Estimates from a network trained on simulations for known or invented materials (not calculations).

Task: estimate the ML-hybrid DFT (HSE06) result for interstitial H in NaMg6GaO8 (space group P4/mmm) (remark: further charges may be stable).
Answer: charge-state transition level (+1/0) referenced to the VBM 4.3 eV

Task: estimate the ML-r2SCAN+rVV10 with HSE06 band edges result for substitutional lanthanum on the cadmium site in CdCu2SSnTe3 (space group Cm) (remark: further charges may be stable).
Answer: charge-state transition level (+1/0) referenced to the VBM 0.7 eV

Task: estimate the ML-r2SCAN with HSE06 band edges result for substitutional aluminum on the zinc site in As3SbSi2Zn2 (space group C2) (remark: further charges may be stable).
Answer: charge-state transition level (+1/0) referenced to the VBM 1.4 eV

Q: What does ML-r2SCAN with HSE06 band edges give for the nitrogen self-interstitial in N4O4Si5 (space group Pmc21) (remark: further charges may be stable)?
A: The charge-state transition level (+1/0) referenced to the VBM is 1.1 eV.

Task: estimate the ML-r2SCAN with HSE06 band edges result for the oxygen self-interstitial in AgO8V3 (space group P-3m1) (remark: further charges may be stable).
Answer: charge-state transition level (+1/0) referenced to the VBM 1.1 eV

Task: estimate the ML-hybrid DFT (HSE06) result for substitutional strontium on the cadmium site in ordered Cd0.5Zn0.5Se (space group Pmn21) (remark: further charges may be stable).
Answer: charge-state transition level (+1/0) referenced to the VBM 0.0 eV

Q: What does ML-hybrid DFT (HSE06) give for Ca vacancy in CaY2O4 (space group Cmcm) (remark: further charges may be stable)?
A: The charge-state transition level (+1/0) referenced to the VBM is 0.9 eV.

Task: estimate the ML-DD-RSH-CAM result for zirconium on the strontium site in Gd6O18Sr7Zr (space group R-3) (remark: further charges may be stable).
Answer: charge-state transition level (+1/0) referenced to the VBM 6.1 eV

Q: What does ML-DD-RSH-CAM give for substitutional niobium on the zirconium site in Ruddlesden–Popper Ba3O7Zr2 (remark: further charges may be stable)?
A: The charge-state transition level (+1/0) referenced to the VBM is 4.5 eV.

Q: What does ML-hybrid DFT (HSE06) give for Ta vacancy in Fe2TaAl (space group Fm-3m) (remark: further charges may be stable)?
A: The charge-state transition level (+1/0) referenced to the VBM is 0.5 eV.

Q: What does ML-r2SCAN with HSE06 band edges give for substitutional barium on the cesium site in CsIn2KO4 (space group P21/c) (remark: further charges may be stable)?
A: The charge-state transition level (+1/0) referenced to the VBM is 3.1 eV.

Task: estimate the ML-DD-RSH-CAM result for the zirconium self-interstitial in ordered Ti0.125Zr0.875O2 (space group Immm) (remark: further charges may be stable).
Answer: charge-state transition level (+1/0) referenced to the VBM 4.8 eV

Q: What does ML-r2SCAN with HSE06 band edges give for a carbon-site vacancy in Ca2(C2O4)F2·2H2O (space group C2/m) (remark: further charges may be stable)?
A: The charge-state transition level (+1/0) referenced to the VBM is 1.6 eV.

Task: estimate the ML-DD-RSH-CAM result for substitutional nitrogen on the oxygen site in AlCa2FO3 (space group P4/nmm) (remark: further charges may be stable).
Answer: charge-state transition level (+1/0) referenced to the VBM 2.2 eV

Q: What does ML-r2SCAN+rVV10 with HSE06 band edges give for substitutional molybdenum on the vanadium site in O9Se2V2 (space group P21/c) (remark: further charges may be stable)?
A: The charge-state transition level (+1/0) referenced to the VBM is 2.4 eV.

Task: estimate the ML-r2SCAN with HSE06 band edges result for Cr on Ta's site in Ta2O5 (space group Cm) (remark: further charges may be stable).
Answer: charge-state transition level (+1/0) referenced to the VBM 1.4 eV